Values estimated by a neural network for materials that may not exist.

Calculations on brucite-type zinc hydroxide with ML-r²SCAN+rVV10 yield a ∂Eg/∂p of 49 meV/GPa.
Calculations on C12H13N3O3 in Pban with ML-DFT (r2SCAN) yield a ∂Eg/∂p of -74 meV/GPa.
Calculations on Rb6BrCl5 in C2/m with ML-r²SCAN+rVV10 yield a ∂Eg/∂p of 149 meV/GPa.
Calculations on Ta3NbV4O20 in Pm with ML-DFT (r2SCAN) yield a ∂Eg/∂p of 12 meV/GPa.
With ML-r²SCAN+U, we obtain for Ni6ClF11 in C2/m a ∂Eg/∂p of 4 meV/GPa.
Calculations on LuInF6 in R-3 with ML-DFT (r2SCAN) yield a ∂Eg/∂p of 18 meV/GPa.
With ML-r²SCAN+U, we obtain for AgFeF3 in Cmcm a ∂Eg/∂p of 3 meV/GPa.
With ML-r²SCAN+rVV10, we obtain for In2F3 in P21/c a ∂Eg/∂p of -170 meV/GPa.